Surrogate-model predictions

* wurtzite GaN, defect pair of scandium incorporated on the gallium sublattice and lanthanum incorporated on the gallium sublattice: estimated DFT-HSE06 association energy for La<sub>Ga</sub> (q = +1) + Sc<sub>Ga</sub> (q = 0) ⇌ (La<sub>Ga</sub>–Sc<sub>Ga</sub>) (q = +1) (positive = bound) 0.08 eV
* α-Al2O3 [R-3c], vacancy of Al next to interstitial O: estimated DFT-HSE06 association energy for Va<sub>Al</sub> (q = -3) + O<sub>i</sub> (q = -2) ⇌ (Va<sub>Al</sub>–O<sub>i</sub>) (q = -5) (positive = bound) -1.02 eV
* zinc-blende InP, defect pair of antimony incorporated on the indium sublattice and cadmium incorporated on the indium sublattice: estimated DFT-HSE06 association energy for Fermi energy at the valence band edge (positive = bound) 0.61 eV
* diamond cubic Si, defect pair of the chromium interstitial and a vacancy: ML-estimated DFT-HSE06 association energy for Fermi energy at the valence band edge (positive = bound) 1.76 eV
* HfZrO4 [Pc], N on O's site next to Se on O's site, an ordered alloy: estimated DFT-HSE06 association energy for N<sub>O</sub> (q = -1) + Se<sub>O</sub> (q = -2) ⇌ (N<sub>O</sub>–Se<sub>O</sub>) (q = -3) (positive = bound) 0.02 eV
* β-Si<sub>3</sub>N<sub>4</sub>, defect pair of the chromium interstitial and oxygen incorporated on the nitrogen sublattice: surrogate DFT-HSE06 association energy for O<sub>N</sub> (q = +1) + Cr<sub>i</sub> (q = +2) ⇌ (O<sub>N</sub>–Cr<sub>i</sub>) (q = +3) (positive = bound) -1.64 eV
* fluorite CeO<sub>2</sub>, defect pair of a vacant oxygen site and carbon incorporated on the oxygen sublattice: ML-estimated DFT-HSE06 association energy for C<sub>O</sub> (q = +4) + Va<sub>O</sub> (q = +2) ⇌ (C<sub>O</sub>–Va<sub>O</sub>) (q = +6) (positive = bound) -0.31 eV
* zinc-blende GaSb [#216], defect pair of lutetium incorporated on the gallium sublattice and a gallium-on-antimony antisite: ML-predicted DFT-HSE06 association energy for neutral defects (positive = bound) 0.39 eV
* diamond-cubic Ge [#227], defect pair of the vanadium interstitial and the hydrogen interstitial: surrogate DFT-HSE06 association energy for neutral defects (positive = bound) 2.01 eV
* alpha-quartz SiO<sub>2</sub>, defect pair of yttrium incorporated on the silicon sublattice and aluminum incorporated on the silicon sublattice: ML-DFT-HSE06 association energy for Al<sub>Si</sub> (q = 0) + Y<sub>Si</sub> (q = 0) ⇌ (Al<sub>Si</sub>–Y<sub>Si</sub>) (q = 0) (positive = bound) 1.17 eV
* 4H-SiC [#186], defect pair of magnesium incorporated on the silicon sublattice and fluorine incorporated on the carbon sublattice: estimated DFT-HSE06 association energy for F<sub>C</sub> (q = +1) + Mg<sub>Si</sub> (q = -2) ⇌ (F<sub>C</sub>–Mg<sub>Si</sub>) (q = -1) (positive = bound) 2.83 eV
* wurtzite AlN [P63mc], Ti on Al's site next to interstitial H: ML-estimated DFT-HSE06 association energy for Ti<sub>Al</sub> (q = +1) + H<sub>i</sub> (q = +1) ⇌ (Ti<sub>Al</sub>–H<sub>i</sub>) (q = +2) (positive = bound) -0.44 eV
* 2H-WS2 [P63/mmc], N on S's site next to Se on S's site: estimated DFT-HSE06 association energy for Fermi energy at the valence band edge (positive = bound) -0.02 eV
* baddeleyite-type HfO<sub>2</sub>, defect pair of rhenium incorporated on the hafnium sublattice and nickel incorporated on the hafnium sublattice: estimated DFT-HSE06 association energy for neutral defects (positive = bound) 4.14 eV
* periclase (MgO), defect pair of the copper interstitial and carbon incorporated on the oxygen sublattice: estimated DFT-HSE06 association energy for C<sub>O</sub> (q = +1) + Cu<sub>i</sub> (q = +2) ⇌ (C<sub>O</sub>–Cu<sub>i</sub>) (q = +3) (positive = bound) 0.38 eV
* wurtzite BeO [#186], defect pair of tellurium incorporated on the oxygen sublattice and selenium incorporated on the oxygen sublattice: estimated DFT-HSE06 association energy for Se<sub>O</sub> (q = +2) + Te<sub>O</sub> (q = +2) ⇌ (Se<sub>O</sub>–Te<sub>O</sub>) (q = +4) (positive = bound) -0.5 eV
* InGaZnO<sub>4</sub> [#10], defect pair of a vacant zinc site and cadmium incorporated on the zinc sublattice, alloy with ordered site occupancy: ML-DFT-HSE06 association energy for Cd<sub>Zn</sub> (q = 0) + Va<sub>Zn</sub> (q = -2) ⇌ (Cd<sub>Zn</sub>–Va<sub>Zn</sub>) (q = -2) (positive = bound) 0.12 eV
* monoclinic ZrO<sub>2</sub> [#14], defect pair of manganese incorporated on the zirconium sublattice and carbon incorporated on the oxygen sublattice: ML-DFT-HSE06 association energy for C<sub>O</sub> (q = +3) + Mn<sub>Zr</sub> (q = -1) ⇌ (C<sub>O</sub>–Mn<sub>Zr</sub>) (q = +2) (positive = bound) 2.79 eV
* sphalerite ZnSe, defect pair of zirconium incorporated on the zinc sublattice and niobium incorporated on the zinc sublattice: ML-predicted DFT-HSE06 association energy for Fermi energy at the conduction band edge (positive = bound) -0.01 eV
* cubic Y<sub>2</sub>O<sub>3</sub>, defect pair of the nickel interstitial and silicon incorporated on the yttrium sublattice: ML-estimated DFT-HSE06 association energy for Fermi energy at the conduction band edge (positive = bound) 1.57 eV
* α-SnO, defect pair of yttrium incorporated on the tin sublattice and aluminum incorporated on the tin sublattice: ML-DFT-HSE06 association energy for neutral defects (positive = bound) 0.64 eV
* β-Ga<sub>2</sub>O<sub>3</sub> [#12], defect pair of tungsten incorporated on the gallium sublattice and calcium incorporated on the gallium sublattice: ML-DFT-HSE06 association energy for neutral defects (positive = bound) 3.29 eV
* cubic In<sub>2</sub>O<sub>3</sub>, defect pair of zinc incorporated on the indium sublattice and sodium incorporated on the indium sublattice: ML-predicted DFT-HSE06 association energy for Na<sub>In</sub> (q = 0) + Zn<sub>In</sub> (q = 0) ⇌ (Na<sub>In</sub>–Zn<sub>In</sub>) (q = 0) (positive = bound) 1.36 eV
* tetragonal SrTiO3 [I4/mcm], W on Ti's site next to interstitial Mn: estimated DFT-HSE06 association energy for Fermi energy at the conduction band edge (positive = bound) 0.23 eV
* zinc-blende ZnS [F-43m], Se on S's site next to Zr on Zn's site: ML-predicted DFT-HSE06 association energy for neutral defects (positive = bound) 0.27 eV
* zinc-blende Si<sub>0.5</sub>Ge<sub>0.5</sub>, defect pair of indium incorporated on the germanium sublattice and fluorine incorporated on the germanium sublattice, alloy with ordered site occupancy: estimated DFT-HSE06 association energy for F<sub>Ge</sub> (q = +2) + In<sub>Ge</sub> (q = -1) ⇌ (F<sub>Ge</sub>–In<sub>Ge</sub>) (q = +1) (positive = bound) 1.06 eV
* CuAu-type In<sub>0.5</sub>Ga<sub>0.5</sub>As, defect pair of titanium incorporated on the indium sublattice and cadmium incorporated on the gallium sublattice, alloy with ordered site occupancy: surrogate DFT-HSE06 association energy for Cd<sub>Ga</sub> (q = -1) + Ti<sub>In</sub> (q = +1) ⇌ (Cd<sub>Ga</sub>–Ti<sub>In</sub>) (q = 0) (positive = bound) 0.34 eV
* ZrSiO4 [I41/amd], Mo on Si's site next to Sb on Si's site: ML-predicted DFT-HSE06 association energy for Mo<sub>Si</sub> (q = 0) + Sb<sub>Si</sub> (q = -1) ⇌ (Mo<sub>Si</sub>–Sb<sub>Si</sub>) (q = -1) (positive = bound) 0.41 eV
* diamond (C), defect pair of the hydrogen interstitial and a substitutional boron impurity: estimated DFT-HSE06 association energy for B<sub>C</sub> (q = -1) + H<sub>i</sub> (q = +1) ⇌ (B<sub>C</sub>–H<sub>i</sub>) (q = 0) (positive = bound) 2.07 eV
* c-BN, defect pair of potassium incorporated on the boron sublattice and bromine incorporated on the nitrogen sublattice: ML-estimated DFT-HSE06 association energy for Br<sub>N</sub> (q = +1) + K<sub>B</sub> (q = -2) ⇌ (Br<sub>N</sub>–K<sub>B</sub>) (q = -1) (positive = bound) 2.83 eV
* 2H-WSe<sub>2</sub> [#194], defect pair of the oxygen interstitial and fluorine incorporated on the selenium sublattice: ML-estimated DFT-HSE06 association energy for Fermi energy at the conduction band edge (positive = bound) 1.05 eV
* zinc-blende GaP, defect pair of the vanadium interstitial and silver incorporated on the gallium sublattice: surrogate DFT-HSE06 association energy for Fermi energy at the valence band edge (positive = bound) 1.07 eV